Approximate values from a learned model for materials that may not exist.

Task: estimate the ML-r2SCAN meta-GGA result for CsGa3LaRh4Si (space group P4mm, No. 99).
Answer: estimated band gap 0.00 eV